Estimated by a model fitted to DFT

formula; space group; case; method; remark; result
monoclinic HfO2; P21/c; B on Hf's site next to interstitial N; surrogate hybrid DFT (HSE06); -; binding energy (positive if they attract) (B_Hf(-1) + N_i(-1) → B_Hf–N_i(-2)) 1.1 eV
θ-alumina; -; Br hopping between interstitial positions, q=+3; ML-estimated DFT (r2SCAN); -; migration barrier 1.08 eV
zinc-blende InP; F-43m; Nb on In's site next to interstitial Cu; ML-predicted hybrid DFT (HSE06); shallow levels aren't counted; transition level below conduction band (+3/+2) 0.96 eV
zinc-blende ZnS; F4̄3m; interstitial Ni atom complexed with an Al atom occupying a Zn lattice site; estimated hybrid DFT (HSE06); -; binding energy (positive if they attract) (Fermi level at the valence band's top) -1.06 eV
B4 zinc oxide; -; Sn atom occupying a Zn lattice site complexed with a S atom occupying an O lattice site; ML-predicted hybrid DFT (HSE06); -; binding energy (positive if they attract) (Fermi level at the valence band's top) -0.19 eV
wurtzite GaN; P63mc; S on N's site next to Y on Ga's site; ML-hybrid DFT (HSE06); -; binding energy (positive if they attract) (between neutral defects) -0.15 eV
4H-silicon carbide; -; interstitial F atom complexed with a B atom occupying a Si lattice site; estimated hybrid DFT (HSE06); shallow levels aren't counted; transition level above valence band (0/-2) 2.16 eV
wurtzite aluminum nitride; P6₃mc; interstitial Cr atom complexed with a Sc atom occupying an Al lattice site; ML-predicted hybrid DFT (HSE06); shallow levels aren't counted; transition level above valence band (0/-1) 5.22 eV
ZrO2; P21/c; S migration by the interstitial mechanism, monoclinic, charge 0; estimated hybrid DFT (HSE06); -; migration barrier 1.81 eV
bixbyite indium oxide; Ia3̄; vacancy on the O sublattice complexed with a Fe atom occupying an In lattice site; ML-estimated hybrid DFT (HSE06); -; binding energy (positive if they attract) (between neutral defects) 1.43 eV
α-quartz silica; -; interstitial Be atom complexed with a Sb atom occupying a Si lattice site; estimated hybrid DFT (HSE06); -; binding energy (positive if they attract) (Sb_Si(-1) + Be_i(+2) → Sb_Si–Be_i(+1)) 4.06 eV
hexagonal boron nitride; -; Ge atom occupying a B lattice site complexed with a B-on-N antisite defect; ML-predicted hybrid DFT (HSE06); shallow levels aren't counted; transition level above valence band (+1/0) 2.04 eV
zircon-type ZrSiO₄; -; Zn hopping between interstitial positions, q=0; estimated hybrid DFT (HSE06); -; migration barrier 0.38 eV
beta-Ga2O3; C2/m; As on Ga's site next to Mo on Ga's site; ML-predicted hybrid DFT (HSE06); shallow levels aren't counted; transition level above valence band (+5/+4) 0.7 eV
zinc-blende ZnSe; F4̄3m; vacancy on the Zn sublattice complexed with a Ca atom occupying a Zn lattice site; estimated hybrid DFT (HSE06); shallow levels aren't counted; transition level below conduction band (0/-1) 1.7 eV
silicon-I; -; interstitial Na atom complexed with a substitutional Se atom; ML-hybrid DFT (HSE06); -; binding energy (positive if they attract) (Se_Si(+1) + Na_i(+1) → Se_Si–Na_i(+2)) -0.21 eV